Surrogate-model predictions for possibly hypothetical materials.

[ML-BEEF-vdW, on RPBE's structures] CoMg(1 1 0) surface in P4/mmm: ΔE_ads of N* (DFT, BEEF-vdW) = -0.8 eV